| formula | space group | method | result |
|---|---|---|---|
| Nb5Fe4Zn | C2/m | ML-r2SCAN, quasi-harmonic to first order | mean linear thermal expansion at 300 K by r2SCAN 7.5 10⁻⁶/K |
| SnN2 | Pa-3 | ML-r2SCAN, quasi-harmonic to first order | mean linear thermal expansion at 300 K by r2SCAN 4.8 10⁻⁶/K |
| monoclinic Cu3Ni3SnGe | Pm, No. 6 | ML-r²SCAN | mean linear thermal expansion at 300 K 15.8 ppm/K |
| trigonal Ca2Hf3Ni6Se14 | P-3m1, No. 164 | ML-r2SCAN+rVV10 | mean linear thermal expansion at 300 K 11.5 ppm/K |
| Nb2Al6Ni10Pd3 | I4/mcm | ML-r²SCAN | mean linear thermal expansion at 300 K 10.6 ppm/K |
| AlGa2BiO6 | P63mc | ML-r²SCAN | mean linear thermal expansion at 300 K 6.4 ppm/K |
| Sm2Ir2Au | Immm | ML-r2SCAN, quasi-harmonic to first order | mean linear thermal expansion at 300 K by r2SCAN 10.3 10⁻⁶/K |
| monoclinic PdRhGe | C2, No. 5 | ML-r²SCAN | mean linear thermal expansion at 300 K 10.4 ppm/K |
| Be2SiC2 | P-4m2 | ML-r²SCAN | mean linear thermal expansion at 300 K 5.6 ppm/K |
| U | Im-3m | ML-r²SCAN | mean linear thermal expansion at 300 K 9.4 ppm/K |
| tetragonal Sc3MgOs2 | P4/mmm, No. 123 | ML-r2SCAN, quasi-harmonic to first order | mean linear thermal expansion at 300 K by r2SCAN 9.0 10⁻⁶/K |
| trigonal BaBi2As6O18 | P-31m, No. 162 | ML-r2SCAN, quasi-harmonic to first order | mean linear thermal expansion at 300 K by r2SCAN 6.3 10⁻⁶/K |